Machine-learning estimates, not calculations

{"compound": "BaMoO3(110) (Pm-3m) on an AuZn(110) (Pm-3m) substrate", "method": "ML-predicted r2SCAN+rVV10", "work of separation W_sep [J/m²]": 1.3}